Estimated by a model fitted to DFT

We ran surrogate r2SCAN+rVV10 on cubic GeTe (100) on a cubic Ba$_{2}$MgWO$_{6}$ (100) substrate and found that its ideal work of separation is 0.95 J m-2. We ran surrogate r2SCAN+rVV10 on Fd-3m LaRh2(111) on Fd-3m YPt2(111) and found that its ideal work of separation is 3.91 J m-2. When R-3m HgIn(01-12) on Pm-3m NiAl(110) is calculated with surrogate r2SCAN+rVV10, the ideal work of separation is 1.67 J m-2. We ran surrogate r2SCAN+rVV10 on cubic Sr$_{3}$BiN (110) on a HfO$_{2}$ (010) [Pbca] substrate and found that its ideal work of separation is 1.1 J m-2. When orthorhombic CrB (111) on a cubic CoAl (110) substrate is calculated with surrogate r2SCAN+rVV10, the ideal work of separation is 4 J m-2. We ran surrogate r2SCAN+rVV10 on hexagonal NiSb (0001) on a rhombohedral PtTe (0001) substrate and found that its ideal work of separation is 2.18 J m-2. We ran surrogate r2SCAN+rVV10 on orthorhombic Sr$_{2}$Nb$_{2}$O$_{7}$ (010) on a monoclinic Ba$_{2}$ZnO$_{3}$ (001) substrate and found that its ideal work of separation is 0.71 J m-2. We ran surrogate r2SCAN+rVV10 on Na (110)/MgWO$_{4}$ (010) (remark: this method failed a lab check: a work of adhesion's change between two substrates) and found that its ideal work of separation is 0.56 J m-2. When orthorhombic NiGe (101) on a cubic PtIn$_{2}$ (111) substrate is calculated with surrogate r2SCAN+rVV10, the ideal work of separation is 1.89 J m-2. We ran surrogate r2SCAN+rVV10 on Zn(0001) on Sn-ended CaSnO3(010) (orthorhombic perovskite structure) (remark: this method failed a lab check: a work of adhesion's change between two substrates) and found that its ideal work of separation is 1.12 J m-2. When Pmn21 Cu3AsS4(110) on Fd-3m ZnCr2O4(111) is calculated with surrogate r2SCAN+rVV10, the ideal work of separation is 0.9 J m-2. We ran surrogate r2SCAN+rVV10 on rhombohedral KLuS$_{2}$ (10$\bar{1}$1) on a trigonal Sm$_{2}$O$_{2}$Se (01$\bar{1}$1) substrate and found that its ideal work of separation is 0.66 J m-2. When P6/mmm LaGa2(10-11) on P4/mmm NbIr(101) is calculated with surrogate r2SCAN+rVV10, the ideal work of separation is 2.8 J m-2. When La (111)/SrHfO$_{3}$ (001) is calculated with surrogate r2SCAN+rVV10 (remark: this method failed a lab check: a work of adhesion's change between two substrates), the ideal work of separation is 1.64 J m-2. When cubic TiRu (111) on a tetragonal CuMnAs (001) substrate is calculated with surrogate r2SCAN+rVV10, the ideal work of separation is 3.87 J m-2. When P63/mmc Hf(0001) on I4/mmm BaO2(001) is calculated with surrogate r2SCAN+rVV10 (remark: this method failed a lab check: work of separation), the ideal work of separation is 6.9 J m-2. When rhombohedral Ni$_{3}$C (01$\bar{1}$2) on a tetragonal NbPd$_{3}$ (101) substrate is calculated with surrogate r2SCAN+rVV10, the ideal work of separation is 5.25 J m-2. We ran surrogate r2SCAN+rVV10 on hexagonal Co (10$\bar{1}$1) on a cubic TiTc (110) substrate and found that its ideal work of separation is 4.88 J m-2. We ran surrogate r2SCAN+rVV10 on tetragonal W$_{2}$B (101) on a tetragonal CrO$_{2}$ (101) substrate and found that its ideal work of separation is 3.45 J m-2. When Co (0001)/ZrN (110) is calculated with surrogate r2SCAN+rVV10 (remark: this method has passed no lab check, and failed one on pairs that react), the ideal work of separation is 3.39 J m-2. When cubic TbMg (110) on a hexagonal Ti$_{2}$GaN (0001) substrate is calculated with surrogate r2SCAN+rVV10, the ideal work of separation is 2.89 J m-2. We ran surrogate r2SCAN+rVV10 on monoclinic NdS$_{2}$ (100) on a monoclinic Ca$_{3}$WO$_{6}$ (001) substrate and found that its ideal work of separation is 1.42 J m-2. We ran surrogate r2SCAN+rVV10 on Pt (001)/ZnO (11$\bar{2}$0) (remark: this method failed a lab check: a work of adhesion's change between two substrates) and found that its ideal work of separation is 1.65 J m-2. When P63/mmc Ti2InN(0001) on P63/mmc MoTe2(0001) is calculated with surrogate r2SCAN+rVV10 (remark: this method failed a lab check: work of separation), the ideal work of separation is 1.94 J m-2.